Estimated by a model fitted to DFT

estimated r2SCAN+rVV10 predicts that tetragonal PbTiO3(210) with a tetragonal Sr2TiO4(001) overlayer has a work of separation W_sep of 1.62 J/m².
estimated r2SCAN+rVV10 predicts that cubic K2Pt(110) with a tetragonal InGaSb2(100) [zincblende (110)] overlayer has a work of separation W_sep of 0.81 J/m².
estimated r2SCAN+rVV10 predicts that Im-3m Fe(110) on P-43m Cu3NbS4(110) (remark: this method failed a lab check: work of separation) has a work of separation W_sep of 1.37 J/m².
estimated r2SCAN+rVV10 gives trigonal Ta2N(0001) with a hexagonal Hf2S(0001) overlayer a work of separation W_sep of 4.67 J/m².